Surrogate-model predictions

According to estimated HSE06, a Te–Te defect pair (Te$_\text{O}$–Te$_\text{O}$) in monoclinic ZrO$_2$ (space group P2$_1$/c) has a binding energy (neutral defects, energy cost of separating the pair) of 0.77 eV.
At the ML-estimated HSE06 level, a B–Cu defect pair (B$_\text{Hf}$–Cu$_\text{i}$) in monoclinic HfO$_2$ shows a binding energy (B$_\text{Hf}$′′ + Cu$_\text{i}$′ ⇌ (B$_\text{Hf}$-Cu$_\text{i}$)′′′, energy cost of separating the pair) of 1.6 eV.
According to ML-predicted HSE06, a Sb–Sn defect pair (Sb$_\text{Al}$–Sn$_\text{Al}$) in sapphire (Al$_2$O$_3$) has a binding energy (Sb$_\text{Al}$′′ + Sn$_\text{Al}$′ ⇌ (Sb$_\text{Al}$-Sn$_\text{Al}$)′′′, energy cost of separating the pair) of 0.14 eV.
According to ML-estimated HSE06, a La–La defect pair (La$_\text{In}$–La$_\text{In}$) in cubic In$_2$O$_3$ has a binding energy (La$_\text{In}^{×}$ + La$_\text{In}^{×}$ ⇌ (La$_\text{In}$-La$_\text{In}$)$^{×}$, energy cost of separating the pair) of 0.03 eV.